# A fitted model's guesses for known or invented materials (not calculations)

Crystal  Space group  Theory  Optical absorption coefficient for vertical transitions at a wavelength of 589 nm [per μm]
Sb$_{3}$O$_{4}$Cl  P2/c, No. 13  ML-r²SCAN shifted to the HSE06 gap  0
Y4MgSe3O12  P-1  ML-r²SCAN+U shifted to the HSE06 gap  0
TlPaCl$_{6}$  R$\bar{3}$, No. 148  ML-r²SCAN+rVV10 shifted to the HSE06 gap  0
Ba$_{2}$CoO$_{3}$Br  P4/nmm, No. 129  ML-r²SCAN shifted to the HSE06 gap  0
Ag$_{3}$TaSe$_{4}$  P$\bar{4}$3m, No. 215  ML-r²SCAN shifted to the HSE06 gap  0
Pb$_{4}$VO$_{5}$(GaO$_{3}$)  P2$_{1}$/c, No. 14  ML-r²SCAN shifted to the HSE06 gap  0
SrV$_{6}$O$_{11}$  Cc, No. 9  ML-r²SCAN+U shifted to the HSE06 gap  27
C$_{6}$H$_{12}$BrPO$_{3}$  P2$_{1}$, No. 4  ML-r²SCAN+rVV10 shifted to the HSE06 gap  0